monoclinic AlBaNbO$_{6}$Sr (P2$_{1}$, No. 4) | ML-HSE | high-frequency relative permittivity: 4.2
amorphous Al75Co17Zr8 oxynitride with 48% N | ML-r²SCAN (remark: a learned potential made the glass) | static dielectric constant: 12
hexagonal Zr(10-10) contact to trigonal CaMg$_{2}$N$_{2}$(10-11) | ML-r²SCAN+rVV10 with HSE06 band edges (remark: this method failed a lab check) | φ$_{Bn}$: 1.1 eV
monoclinic Ru$_{7}$Te$_{14}$U$_{6}$Y$_{3}$ (P2/m, No. 10) | ML-r²SCAN+rVV10 | bulk modulus: 74 GPa
Ba2GaHP4O14 (P-1), (121) surface | ML-r²SCAN | surface energy γ: 0.6 J/m²
Ba2GeO4 (Pnma) | ML-r²SCAN | α$_{V}$/3 at 300 K: 15 ppm/K
triclinic Bi$_{2}$Ca$_{2}$CsK (P-1, No. 2) | ML-r²SCAN+rVV10 | estimated band-gap energy: 1.3 eV
(011)-oriented orthorhombic Li$_{2}$Si$_{3}$Sm$_{2}$ surface (Cmcm, No. 63) | ML-RPBE | RPBE-calculated adsorption energy E$_{ads}$ for CO: -0.9 eV